Learned estimates of DFT results for real and hypothetical materials

## MgTa2O6 [R-3], Cl on O's site
ML-r2SCAN with HSE06 band edges results
remark: further charges may be stable
transition level ε(+1/0) measured from the VBM: 4.6 eV

## CaMgS2 [Cmcm], Sc on Mg's site
ML-r2SCAN with HSE06 band edges results
remark: further charges may be stable
transition level ε(+1/0) measured from the VBM: 3.2 eV